{"compound": "film of ZrGa on Ga2AsP(001)", "method": "ML-r²SCAN", "interfacial energy σ [J/m²]": 0.03}
{"compound": "potassium niobium oxide (KNbO2)", "space_group": "No. 8", "system": "(100) face", "method": "ML-r2SCAN+rVV10", "surface energy [J/m²]": 0.66}
{"compound": "indium selenide (In6Se7)", "space_group": "No. 11", "system": "point defect O_Se", "method": "ML-r2SCAN+rVV10 with HSE06 band edges", "remark": "further charges may be stable", "acceptor ionization energy (0/1-) [eV]": 0.49}
{"compound": "amorphous Sb-Ta-Se (35 at.% Ta and 18 at.% Se, balance Sb)", "method": "ML-r2SCAN+rVV10", "remark": "a learned potential made the glass", "formation energy per atom (E_form) [eV/atom]": -0.13}